Surrogate-model predictions

monoclinic zirconium(IV) oxide (P21/c, #14), complex of Ba replacing Zr and W replacing Zr by ML-DFT-HSE06 (remark: shallow levels aren't counted) -> transition level below conduction band (+3/+2) 4.94 eV
2H-WSe2 (P63/mmc), Mo on W's site next to Sr on W's site by surrogate DFT-HSE06 (remark: shallow levels aren't counted) -> transition level below conduction band (-2/-3) 0.28 eV